| crystal | space group | system | functional | remark | result |
|---|---|---|---|---|---|
| Li3GaP2O8 | P-1, #2 | - | an ML model of an optimally tuned hybrid | - | estimated energy gap 8.86 eV |
| amorphous Te-Se-Si-Sb (32 at.% Se, 7 at.% Si and 7 at.% Sb, balance Te) | - | - | ML-r2SCAN+D3 | a learned potential made the glass | estimated electronic band gap ignoring tail states 1.08 eV |
| La2IrCu3 | Fmmm | - | ML-r2SCAN | - | E_f -0.34 eV/atom |
| K3Ce3CsS8 | R-3m | - | ML-HSE06 | - | estimated energy gap 2.18 eV |
| Ba4Sc2AlGaSi2O6(001) surface | P4/nmm, #129 | - | ML-r2SCAN+rVV10 | - | work function Φ 1.38 eV |
| LuBiO3 | Pnma, #62 | Ni incorporated on the Lu sublattice | ML-r2SCAN with HSE06 band edges | further charges may be stable | (0/−) acceptor level above the valence band 0.56 eV |
| Sr2MnSi2O7(101) surface | P-421m, #113 | - | ML-r2SCAN | - | ionization potential 3.92 eV |
| SbPtTe5 in bilayer form | - | - | ML-r2SCAN+rVV10 | this method failed a lab check | work of separation 0.468 J/m² |